Estimates, from a fitted model

Columns: ML-estimated Debye characteristic temperature [K]; ML-estimated room-temperature thermal conductivity [W/(cm K)]
Ba2RhSbO6 is 399 0.035
Ce3Co4Si13 is 471 0.08
NdCuGe (P6/mmm, hexagonal) is 301 0.10
CaPdSi3 is 383 0.27
LaCu0.24Cs0.16Te2 is 182 0.0063
Nd4Co2N0.8836C0.0564Ge4 is 310 0.017
Si3Rh is 436 0.17
ZnSb0.26P1.74 is 380 0.043
KSrSb2F13 is 223 0.012
Ca0.7448Fe0.1862Mg2.061Al0.008 is 351 0.25
Pb0.8Sn0.33Se0.67Te0.2 is 171 0.0063
Cr3P7 is 696 0.11
EuOs4P12 is 466 0.071
BrLaS is 224 0.011
FeTePbSe (Fm-3m, cubic) is 154 0.010
Sr2NiTe0.9W0.1O6 is 399 0.026
La5Sn2In4 is 211 0.027
Sc4SiTe3 is 291 0.13
B2Ni5Pt5 is 291 0.34
Y3Pd4Si4 is 337 0.10
K3GaTe3O12 is 363 0.021
Na0.3Ca0.7Cu3Ru4O12 is 521 0.059
IOsSb is 218 0.029
TiInPd2 is 238 0.09
CoPdBi2 (P63/mmc, hexagonal) is 187 0.17
CaFeAs is 298 0.036
Sn0.4In0.6Te is 170 0.0059
Li3TaRuCl7 is 225 0.009
Sr2W3(PO)2 is 312 0.074
Sm4YOs is 180 0.009
Ta2V3.25Si0.75 is 387 0.12
Pnma Mn0.06Co0.94As is 389 0.08